Estimated by a model fitted to DFT

{"compound": "silicon", "system": "defect pair of an interstitial vanadium atom and an interstitial carbon atom", "method": "ML-HSE", "E_b (C_i^{-} + vanadium_i^{0} → (C_i–vanadium_i)^{-}, positive = bound) [eV]": 2.24}
{"compound": "baddeleyite (zirconia)", "system": "defect pair of an interstitial beryllium atom and a tantalum-on-zirconium substitution", "method": "surrogate HSE", "remark": "shallow levels aren't counted", "(+/3+) charge transition level above the VBM [eV]": 4.02}